orthorhombic AgAs8La9SrTe3 [#63] by ML-r2SCAN+rVV10 -> elastic constant (C33) 108 GPa
orthorhombic AsGa3S3 [#17] by ML-r2SCAN+rVV10 -> elastic constant (C12) 20 GPa